Task: estimate the ML-r2SCAN meta-GGA result for cubic CuZnSb [F-43m, no. 216].
Answer: electron-phonon resistivity at 300 K 15 uOhm cm

Task: estimate the ML-r²SCAN+U result for triclinic MnNi2GeO6 [P-1, no. 2] (calculated at 300 K).
Answer: monoisotopic lattice thermal conductivity 17 W/(m K)

Task: estimate the ML-r2SCAN meta-GGA result for VPd3/ZnTe (001).
Answer: interface energy E_int 0.6 J/m^2

Task: estimate the ML-r²SCAN+rVV10 with HSE06 band edges result for the cubic Nb3Al2C (100)/tetragonal RuIn3 (101) interface (remark: this method failed a lab check).
Answer: electron barrier height 0.2 eV

Q: What does ML-r²SCAN with HSE06 band edges give for a C-on-N substitution in monoclinic ordered Sc0.125Al0.875N [Cm, no. 8] (remark: further charges may be stable)?
A: The acceptor level (-1/0) above E_v is 2.0 eV.

Task: estimate the ML-HSE06 hybrid DFT result for a (100)-oriented orthorhombic GaFeO3 surface [Pcca, no. 54] (from the bulk band edges).
Answer: ionization potential 7.6 eV

Task: estimate the ML-r2SCAN meta-GGA result for hexagonal AlTa2Hf4C5 [P6_3/mmc, no. 194].
Answer: plasma energy 2.9 eV

Q: What does ML-r²SCAN with HSE06 band edges give for interstitial Sb in Cs3InSb2 [C2/m] (remark: further charges may be stable)?
A: The donor level (0/+1) above E_v is 0.3 eV.

Q: What does ML-HSE06 hybrid DFT give for orthorhombic InSi7N16 [Amm2, no. 38]?
A: The predicted band gap is 0.9 eV.

Q: What does ML-r²SCAN+rVV10 give for Fd-3m SrPd2(110) on F-43m GaN(110) (remark: this method failed a lab check)?
A: The work per unit area to separate the interface into two free surfaces is 1.9 J/m^2.

Q: What does ML-r2SCAN meta-GGA give for the PtCu/a-Al2O3 interface (remark: a learned potential made the glass; this method failed a lab check)?
A: The EWF is 4.9 eV.

Task: estimate the ML-r²SCAN+U result for cubic Sc4Cu3PrO12 [Im-3, no. 204] (calculated at 300 K).
Answer: monoisotopic lattice thermal conductivity 11 W/(m K)

Q: What does ML-HSE06 hybrid DFT give for orthorhombic Pt2V2Ge7Si2 [Imm2, no. 44]?
A: The predicted band gap is 0.0 eV.

Q: What does ML-HSE06 hybrid DFT give for a native Nb interstitial in monoclinic NbBa2N3 [C2/c, no. 15] (remark: further charges may be stable)?
A: The acceptor level (-1/0) above E_v is 2.6 eV.

Task: estimate the ML-r2SCAN meta-GGA result for SrPbCdO4 [Pmc21].
Answer: optical dielectric constant 5.1

Task: estimate the ML-r²SCAN+rVV10 result for the Re (0001)–1L GaS interface.
Answer: unrelaxed work of separation W_sep 1.1 J/m^2

Task: estimate the ML-r²SCAN+D3 result for non-crystalline Ge10As8S82 (remark: a learned potential made the glass).
Answer: predicted band gap excluding tail states 2.4 eV

Q: What does ML-r2SCAN meta-GGA give for a dilute In solute in Ca [Im-3m]?
A: The enthalpy of solution from the pure element is -0.7 eV.

Task: estimate the ML-r2SCAN meta-GGA result for amorphous Sn84Cu10W6 oxide (remark: a learned potential made the glass).
Answer: static dielectric constant ε_0 15

Q: What does ML-r2SCAN meta-GGA give for HfH2/H-terminated diamond (100)?
A: The interface energy E_int is 1.8 J/m^2.

Task: estimate the ML-r2SCAN meta-GGA result for Ba8Bi3AsSe2 [P21/m].
Answer: clamped-ion permittivity ε_∞ computed with the r2SCAN functional 8

Q: What does ML-r2SCAN meta-GGA give for triclinic Y3GeS2 [P1, no. 1]?
A: The predicted band gap is 0.0 eV.

Q: What does ML-r²SCAN+rVV10 give for trigonal Ta2C (0001) on trigonal Si3N4 (10-10) (remark: this method failed a lab check)?
A: The work per unit area to separate the interface into two free surfaces is 3.8 J/m^2.

Task: estimate the ML-r2SCAN meta-GGA result for In2PtN [P4/nmm].
Answer: plasma energy 4.8 eV

Q: What does ML-r²SCAN with HSE06 band edges give for OsB2/GaN (000-1) (remark: this method failed a lab check)?
A: The electron barrier height is 0.3 eV.

Q: What does ML-HSE06 with spin–orbit coupling give for In0.125Ga0.875As/In0.4375Al0.5625As0.25P0.75 on Al0.5Ga0.5P(001) (remark: this method failed a lab check)?
A: The valence band offset ΔE_v (positive if lower in In0.4375Al0.5625As0.25P0.75) is 0.7 eV.

Q: What does ML-r²SCANh give for rhombohedral ScAuMgO3 [R3m, no. 160] (remark: without LO-TO splitting)?
A: The highest phonon wavenumber at q = 0 (without LO–TO splitting) is 680 cm⁻¹.

Q: What does ML-DFT (PBEsol) give for the (0001) surface of Ta2IrAl3 [P63/mmc]?
A: The E_surf is 2.4 J/m^2.

Q: What does ML-r²SCAN with HSE06's shift give for non-crystalline 44.1HfO2-42.9TiO2-13Ta2O5 (mol%) (remark: a learned potential made the glass; this method failed a lab check)?
A: The predicted E_g (Tauc) is 4.3 eV.

Q: What does ML-r²SCAN+rVV10 with HSE06 band edges give for Au (111) on TiO2-terminated SrTiO3 (001)?
A: The electron barrier height is 0.9 eV.

Q: What does ML-r2SCAN meta-GGA give for a (101)-oriented orthorhombic Pb2Rh3PdAc2 surface [Pmma, no. 51]?
A: The work function Φ is 3.2 eV.

Q: What does ML-r2SCAN meta-GGA give for La2MgCdNiP3 [Pm]?
A: The shear modulus G is 43 GPa.